# ML estimates

With ML-DFT-r2SCAN, we obtain for LaYNi2C4 (R-3c) (remark: probably metallic, and in good metals electrons carry most of the heat) an amorphous limit of the lattice thermal conductivity of 1.34 W/mK.
Calculations on ZrTi2Fe6Si2P4 (I4/mmm) with ML-DFT-r2SCAN yield a phonon contribution to the Helmholtz free energy (T = 298 K) of 23 meV per atom.
With ML-r2SCAN+rVV10, we obtain for tetragonal Bi4W4Ta30K (P4/mmm) a total magnetic moment per atom of 0.000 μB per atom.
With ML-r2SCAN+rVV10 shifted to the HSE06 gap, we obtain for hexagonal NpLaBr6 (P-6) an ordinary-ray index of refraction at a wavelength of 589 nm of 2.02.
With ML-r2SCAN+U, we obtain for monoclinic RuCu2Ba3O9 (C2/m) a relative change in magnetic moment per unit volumetric strain, (dM/M)/(dV/V) of 0.37.
With ML-r2SCAN+rVV10 shifted to the HSE06 gap, we obtain for monoclinic B7H8IAs (P21) a RI (long-wavelength limit) of 1.94.
Calculations on tetragonal Ga4Ni5Co (P4/mmm) with ML-DFT-r2SCAN yield a formation energy E_f calculated with spin–orbit coupling (SOC) of -0.30 eV atom⁻¹.
Calculations on a-(HfO2)0.6(SrO)0.4 with ML-r2SCAN+rVV10 (remark: a learned potential made the glass) yield an average cation coordination number of 6.25.
With ML-DFT-r2SCAN, we obtain for trigonal CrCa2SrH8 (P-3m1) a real permittivity ε′ at 633 nm of 3.5.
Calculations on the GaAs1−xSbx (x = 0.625)–InxAl1−xAs (x = 0.0625) heterointerface on InP(001) with ML-HSE06+SOC yield an estimated bandgap of GaAs0.375Sb0.625 of 0.66 eV.
Calculations on Lu2O2S (P-3m1) (at 300 K) with ML-DFT-r2SCAN yield a percentage contribution of four-phonon processes to the scattering of heat-carrying phonons of 4.14.
With ML-r2SCAN+rVV10 shifted to the HSE06 gap, we obtain for C4H2N2NiSe5S (P21) an estimated absorption onset relative to the band gap of 0.121 eV.